Surrogate-model predictions

We ran surrogate r2SCAN+rVV10 on Al3Sc(111) on Mo-ended Mo3Si(001) (A15 structure) (remark: this method has passed no lab check, and failed one on pairs that react) and found that its reversible work per unit area to separate the interface into two free surfaces is 3.1 J/m^2.
When the HfC(100)/Ti6O(10-10) interface is calculated with surrogate r2SCAN+rVV10, the work per unit area to separate the interface into two free surfaces is 3 J/m^2.
When P21/c NdPO4(001) on Fm-3m Mg2Si(110) is calculated with surrogate r2SCAN+rVV10, the work per unit area to separate the interface into two free surfaces is 1.1 J/m^2.
When Fm-3m Rh(111) on Fd-3m Pd13Te3(111) is calculated with surrogate r2SCAN+rVV10, the work per unit area to separate the interface into two free surfaces is 3.2 J/m^2.